Machine-learning estimates, not calculations

We ran estimated r2SCAN+rVV10 on ZnGeO3(0001) covered by Cs(111) (remark: this method failed a lab check: work of separation) and found that its W_sep is 0.9 J/m2.
When Cu2CdSiSe4(010) covered by Li(110) is calculated with estimated r2SCAN+rVV10 (remark: this method failed a lab check: work of separation), the W_sep is 0.9 J/m2.
When Pm-3m BaSnO3(110) on I-42d ZnSnP2(101) is calculated with estimated r2SCAN+rVV10, the W_sep is 1.3 J/m2.
When tetragonal ZrO2(001) covered by PtGe2(010) is calculated with estimated r2SCAN+rVV10 (remark: this method failed a lab check: work of separation), the W_sep is 0.8 J/m2.
When MnPt(110) covered by Ti3B4(001) is calculated with estimated r2SCAN+rVV10, the W_sep is 3.6 J/m2.
When Ti-terminated 211 MAX-structured Ti2SC(0001) covered by Sb(0001) is calculated with estimated r2SCAN+rVV10 (remark: this method has passed no lab check, and failed one on pairs that react), the W_sep is 2.3 J/m2.
We ran estimated r2SCAN+rVV10 on Na(110) covered by ThRh3(100) and found that its W_sep is 1.7 J/m2.
When CuAu3(100) covered by Y3Ge5(011) is calculated with estimated r2SCAN+rVV10, the W_sep is 2.4 J/m2.